Calculated results with some random noise added

* alpha-Al2O3, pair made of Al-site Zr and Al-site Ca: approximate HSE06 hybrid DFT ε(1-/2-) − Ev 7.69 eV
* HfZrO4 in Pc, #7, pair made of Hf-site Si and O-site F, ordered alloy phase: approximate HSE06 hybrid DFT (remark: some electrons of F_O–Si_Hf(-2) may be the host's own; some electrons of F_O–Si_Hf(-3) may be the host's own) ε(2-/3-) − Ev 5.73 eV
* w-AlN, Al-site Hf: approximate HSE06 hybrid DFT ε(1+/0) − Ev 5.19 eV
* alpha-quartz SiO2 in P3221, C on O's site next to Ge on Si's site: approximate HSE06 hybrid DFT (remark: C_O–Ge_Si(+3) can rearrange into a lower defect; C_O–Ge_Si(+3) has rearranged away from the named sites; C_O–Ge_Si(+3) may not be converged; C_O–Ge_Si(+2) has rearranged away from the named sites; C_O–Ge_Si can rearrange into a lower defect; the host may rearrange around C_O–Ge_Si(+3)) ε(3+/2+) − Ev -0.28 eV